Rough figures, taken from calculations and perturbed at random

With approximate HSE06, we obtain for an empty O lattice site directly beside Al at a site normally held by Hf in monoclinic HfO2 (remark: at or just beyond a band edge in HSE06) a transition level above valence band (-2/-3) of 4.99 eV.